Estimates, from a fitted model

Columns: ML-estimated bandgap [eV]; ML-estimated highest zone-centre phonon frequency [cm-1]; ML-estimated formation enthalpy [eV atom⁻¹]; ML-estimated polycrystalline bulk modulus [GPa]
Ca3Sn0.66Sb2.34Se8: 1.04 250 -1.06 39
AgGa0.79O2Y0.21: 2.64 690 -1.65 140
AgIn3Cs2Se6: 1.79 240 -0.87 22
SrO1.94B0.06 [Pna21]: 4.19 1100 -2.31 77
ZnBaSeS [Cmcm]: 3.03 310 -1.66 49
Ag3Er2NaTe5: 1.16 180 -0.90 42
Fe2ZnCl8: 2.53 400 -1.14 17
Cs2As2PtSe6: 1.28 290 -0.61 17